At the ML-DFT (r2SCAN) level, tetragonal AlAgIrCa$_{2}$ (#129) shows a C$_{33}$ of 65 GPa.

According to ML-DFT (r2SCAN), In2GeMoO8 (I-4) has a C$_{33}$ of 238 GPa.

At the ML-DFT (r2SCAN) level, tetragonal V$_{2}$LaYO$_{8}$ (#119) shows a C$_{33}$ of 301 GPa.

At the ML-DFT (r2SCAN) level, orthorhombic MgMnPRu$_{3}$W (#51) shows a C$_{33}$ of 338 GPa.

At the ML-DFT (r2SCAN) level, MgAuIn2 (Cmcm) shows a C$_{33}$ of 94 GPa.

According to ML-DFT (r2SCAN), tetragonal Mn$_{4}$NiB$_{6}$Mo$_{2}$O (#139) has a C$_{33}$ of 400 GPa.

At the ML-DFT (r2SCAN) level, hexagonal AlCo$_{3}$Mg$_{2}$ (#194) shows a C$_{33}$ of 230 GPa.

According to ML-DFT (r2SCAN), Cs2NaAlF6 (R-3m) has a C$_{33}$ of 73 GPa.

According to ML-DFT (r2SCAN), La7RhTi4 (Cm) has a C$_{33}$ of 60 GPa.

At the ML-r2SCAN+rVV10 level, orthorhombic Hg$_{3}$Cs$_{2}$Te$_{4}$ (#72) shows a C$_{33}$ of 33 GPa.

At the ML-DFT (r2SCAN) level, tetragonal SnCo$_{8}$ (#139) shows a C$_{33}$ of 245 GPa.

According to ML-DFT (r2SCAN), tetragonal Cu$_{9}$Cr$_{2}$V (#123) has a C$_{33}$ of 183 GPa.

At the ML-DFT (r2SCAN) level, monoclinic Co$_{2}$Y$_{2}$Si$_{2}$C (#12) shows a C$_{33}$ of 207 GPa.

According to ML-DFT (r2SCAN), rhombohedral K$_{2}$ZrN$_{6}$H$_{12}$ (#148) has a C$_{33}$ of 35 GPa.

At the ML-r2SCAN+rVV10 level, trigonal Y$_{3}$PoSb$_{2}$ (#164) shows a C$_{33}$ of 94 GPa.

According to ML-DFT (r2SCAN), trigonal Mn$_{2}$Na$_{3}$KTe$_{2}$O$_{12}$ (#163) has a C$_{33}$ of 129 GPa.

According to ML-DFT (r2SCAN), tetragonal Zn$_{3}$Ti$_{2}$Y (#123) has a C$_{33}$ of 133 GPa.

At the ML-r2SCAN+U level, triclinic CrZnGeO$_{5}$ (#2) shows a C$_{33}$ of 258 GPa.

At the ML-DFT (r2SCAN) level, Mn2Ir (Cmcm) shows a C$_{33}$ of 271 GPa.

At the ML-DFT (r2SCAN) level, tetragonal Pt$_{2}$Pr$_{4}$Sc$_{2}$B (#123) shows a C$_{33}$ of 103 GPa.

According to ML-r2SCAN+rVV10 and r2SCAN, monoclinic SnCs$_{2}$S$_{14}$ (#14) has a C$_{33}$ of 22 GPa.

At the ML-DFT (r2SCAN) level, hexagonal Y$_{4}$SbS$_{3}$ (#194) shows a C$_{33}$ of 138 GPa.

According to ML-r2SCAN+rVV10, trigonal In$_{5}$Se$_{6}$ (#164) has a C$_{33}$ of 39 GPa.

According to ML-r2SCAN+U, orthorhombic NbLa$_{2}$SbO$_{7}$ (#74) has a C$_{33}$ of 246 GPa.

At the ML-r2SCAN+rVV10 level, monoclinic C$_{12}$H$_{12}$CdO$_{6}$ (#15) shows a C$_{33}$ of 32 GPa.

According to ML-DFT (r2SCAN), Ca5ScTaO5F3 (P1) has a C$_{33}$ of 170 GPa.

At the ML-r2SCAN+rVV10 level, rhombohedral CuY$_{7}$Te$_{5}$ (#166) shows a C$_{33}$ of 97 GPa.

At the ML-DFT (r2SCAN) level, orthorhombic UO$_{5}$Te (#33) shows a C$_{33}$ of 79 GPa.

According to ML-DFT (r2SCAN), rhombohedral Hf$_{4}$C$_{3}$N (#166) has a C$_{33}$ of 508 GPa.

At the ML-DFT (r2SCAN) level, NaLa2IrO6 (P21/c) shows a C$_{33}$ of 188 GPa.

According to ML-DFT (r2SCAN), hexagonal Ru$_{4}$Fe$_{2}$MgLiC$_{2}$ (#187) has a C$_{33}$ of 314 GPa.

According to ML-DFT (r2SCAN), orthorhombic TiLa$_{2}$SrN$_{4}$ (#63) has a C$_{33}$ of 173 GPa.